Read every value below as a machine-learned estimate of what the stated method would give, not as a calculation or measurement. Some random noise has been added.

According to ML-predicted r2SCAN, the separation energy per unit area (after relaxation, impurity kept on the side that minimizes the energy) for the Au(111)/VB(101) (CrB structure) boundary decorated with 4.4 atoms of Cl per square nanometre (remark: not checked against measurements) equals 0.56 J/m².
The short answer is that the ML-predicted r2SCAN+rVV10 impurity-modified work of separation for the Sn(100)/β-YF3-type YF3(010) junction incorporating 9.9 atoms/nm² of Cl (remark: this method failed a lab check: a work of adhesion's change between two substrates) is 0.4 J/m².
Using ML-predicted r2SCAN, we find that the relaxed work of separation (impurity left on the energetically preferred surface) for a film of Ga(010) on fluorite-type NiSi2(110) with 7.8 B atoms per square nanometre at the interface (remark: not checked against measurements) is about 1.6 J/m².
Based on ML-predicted HSE06, the neutral-pair binding energy for SiGe, ordered as zinc blende (the real alloy is random) containing one Zr atom in place of a host Ge atom and the B_i defect as nearest neighbours is estimated at about 1.4 eV.
Going by ML-predicted HSE06, the binding energy (drop in energy from two distant neutral defects to one neutral pair) for a single Sb atom replacing Ge immediately neighbouring one Zr atom in place of a host Ge atom in Ge (Fd-3m) should be about 1.4 eV.
Here the interface segregation energy for the ErGa3/Ge(001) interface with one Cl atom in an interstitial position (remark: an idealized interface) is given by ML-predicted r2SCAN as -4.8 eV.
Entry for interstitial Na attached to the dopant-decorated vacancy BV in germanium (remark: all defects neutral): ML-predicted HSE06 interstitial trapping energy = about 1.98 eV.
Note that the ML-predicted r2SCAN+rVV10 relaxed film-substrate work of separation for monazite-type LaPO4(010) covered first with 1.4e15 atoms/cm² of Al and then with Sb(0001) (remark: this method failed a lab check: a work of adhesion's change between two substrates) is 0.8 J/m2.
For the defect-pair binding energy for the nearest-neighbour configuration of one Sb atom in place of a host O atom and C occupying one La site in hexagonal La2O3 (remark: all defects neutral), the ML-predicted HSE06 value is 3.9 eV.
If ML-predicted HSE06 is used for Ga on the In sublattice and the Si_P substitutional defect on neighbouring sites in zinc-blende InP, the resulting defect binding energy (pair and separate parts all uncharged, positive means bound) is 0.1 eV.
Here the neutral-pair binding energy (positive when the pair is more stable than its separate neutral parts) for the F-on-Si substitution in the first coordination shell of interstitial Zn in silicon is given by ML-predicted HSE06 as 3.38 eV.
In this work, the neutral-pair binding energy for Bi occupying one O site with a single Sb atom replacing O as its nearest neighbour in anatase TiO2 at the ML-predicted HSE06 level is about 1.6 eV.
According to ML-predicted r2SCAN, the interface segregation energy for a substitutional Bi atom placed at the ZrSi-on-Si(110) interface (remark: an idealized interface) equals -0.7 eV.
Going by ML-predicted r2SCAN, the film-substrate work of separation (including relaxation, with the impurity remaining on the surface where it is more stable) for Ru(0001) in contact with PdCoO2(01-12) (delafossite structure) across an interface containing Cl at a coverage of 0.17 ML (remark: not checked against measurements) should be 0.3 J/m2.
